Estimated by a model fitted to DFT

ML-predicted r²SCAN+rVV10 gives LuNbO₄(010) [C2/c] with a BiVO₄(010) [C2/c] overlayer an interface separation energy of 1.6 J m⁻².

ML-predicted r²SCAN+rVV10 predicts that MoP(101̄1) [P6̄m2] with a Nb₄AlC₃(0001) [P6₃/mmc] overlayer has an interface separation energy of 4.4 J m⁻².

ML-predicted r²SCAN+rVV10 gives SrPd₅(101̄0) [P6/mmm] with a NiSb(0001) [P6₃/mmc] overlayer an interface separation energy of 3.6 J m⁻².

ML-predicted r²SCAN+rVV10 predicts that P63/mmc Mg(0001) on I-42d AgGaSe2(110) (remark: this method failed a lab check: work of separation) has an interface separation energy of 0.9 J m⁻².

ML-predicted r²SCAN+rVV10 gives GeTe(112̄0) [R3m] with a TaAs(001) [I4₁md] overlayer (remark: this method failed a lab check: work of separation) an interface separation energy of 2.7 J m⁻².

ML-predicted r²SCAN+rVV10 predicts that NbGe₂(101̄0) [P6₂22] with a TaP(001) [I4₁md] overlayer has an interface separation energy of 4.3 J m⁻².

ML-predicted r²SCAN+rVV10 gives Ba₂Nb₅O₉(001) [P4/mmm] with a TaB₂(0001) [P6/mmm] overlayer an interface separation energy of 2.1 J m⁻².

ML-predicted r²SCAN+rVV10 predicts that MoO₃(100) [Pnma] with a ScSi(111) [Cmcm] overlayer (remark: this method failed a lab check: work of separation) has an interface separation energy of 2.5 J m⁻².

ML-predicted r²SCAN+rVV10 gives IrO₂(100) [P4₂/mnm] with a V₃Si(100) [Pm3̄n] overlayer an interface separation energy of 5.5 J m⁻².

ML-predicted r²SCAN+rVV10 gives GdAlO₃(001) [Pnma] with a Ca₂Ta₂O₇(110) [Fd3̄m] overlayer an interface separation energy of 1.3 J m⁻².

ML-predicted r²SCAN+rVV10 predicts that HfGe₂(001) [Cmcm] with a NbIr₃(100) [Pm3̄m] overlayer has an interface separation energy of 4.5 J m⁻².

ML-predicted r²SCAN+rVV10 predicts that Ni₃B(010) [Pnma] with a ScGe(010) [Cmcm] overlayer has an interface separation energy of 3.5 J m⁻².

ML-predicted r²SCAN+rVV10 predicts that Fm-3m Pt(111) on Pm-3m LaB6(111) has an interface separation energy of 3.4 J m⁻².

ML-predicted r²SCAN+rVV10 gives GaSb(100) [F4̄3m] with a NbPd₃(001) [I4/mmm] overlayer (remark: this method failed a lab check: work of separation) an interface separation energy of 2.8 J m⁻².

ML-predicted r²SCAN+rVV10 predicts that SiO₂(101̄1) [P3₂21] with a SrTe(100) [Fm3̄m] overlayer has an interface separation energy of 1.3 J m⁻².

ML-predicted r²SCAN+rVV10 gives Pt(111) [Fm3̄m] with a SrPd₅(0001) [P6/mmm] overlayer an interface separation energy of 3.7 J m⁻².

ML-predicted r²SCAN+rVV10 gives YPt₂(110) [Fd3̄m] with an Ir(110) [Fm3̄m] overlayer an interface separation energy of 5 J m⁻².

ML-predicted r²SCAN+rVV10 gives Pm-3m YB6(110) on R-3 MnTiO3(01-12) (remark: this method failed a lab check: work of separation) an interface separation energy of 2.1 J m⁻².

ML-predicted r²SCAN+rVV10 gives Ta₂C(011̄1) [P3̄m1] with a NiB(010) [Cmcm] overlayer an interface separation energy of 3.8 J m⁻².

ML-predicted r²SCAN+rVV10 gives RuIn₃(001) [P4₂/mnm] with a PdGa(110) [P2₁3] overlayer (remark: this method failed a lab check: work of separation) an interface separation energy of 2.4 J m⁻².

ML-predicted r²SCAN+rVV10 predicts that RbAu(100) [Pm3̄m] with an Ag₂SeO₄(011) [Fddd] overlayer has an interface separation energy of 0.8 J m⁻².

ML-predicted r²SCAN+rVV10 predicts that CaO(100) [Fm3̄m] with a HfTe₂(0001) [P3̄m1] overlayer (remark: this method failed a lab check: work of separation) has an interface separation energy of 0.4 J m⁻².

ML-predicted r²SCAN+rVV10 gives Sn(110) [I4₁/amd] with a ZrB₂(112̄0) [P6/mmm] overlayer an interface separation energy of 2.3 J m⁻².

ML-predicted r²SCAN+rVV10 predicts that Fm-3m NaH(100) on P63/mmc Mg3BN3(10-10) has an interface separation energy of 0.9 J m⁻².

ML-predicted r²SCAN+rVV10 gives V(110)/YB-terminated aluminium diboride-structured YB₂(112̄1) (remark: this method has passed no lab check, and failed one on pairs that react) a work of interfacial separation per unit area of 4.3 J m⁻².

ML-predicted r²SCAN+rVV10 gives Im-3m Fe(110) on C2/c Ta2O5(111) (remark: this method failed a lab check: work of separation) an interface separation energy of 1.5 J m⁻².

ML-predicted r²SCAN+rVV10 predicts that P4/mmm FePt(100) on R-3c LaCuO3(01-12) has an interface separation energy of 4.3 J m⁻².

ML-predicted r²SCAN+rVV10 gives Pnma SrCaSi(101) on Pna21 ZnCl2(110) an interface separation energy of 1.4 J m⁻².

ML-predicted r²SCAN+rVV10 predicts that I41/a SrZnF4(001) on Fdd2 Ag2O3(010) has an interface separation energy of 1.2 J m⁻².

ML-predicted r²SCAN+rVV10 predicts that InOF(011) [Fddd] with a ZrO₂(101) [P4₂/nmc] overlayer has an interface separation energy of 2.1 J m⁻².

ML-predicted r²SCAN+rVV10 predicts that V₃Si(100) [Pm3̄n] with a PrPt₂(111) [Fd3̄m] overlayer has an interface separation energy of 3.7 J m⁻².

ML-predicted r²SCAN+rVV10 gives TiB(210) [Pnma] with a NbIr₃(100) [Pm3̄m] overlayer an interface separation energy of 5.2 J m⁻².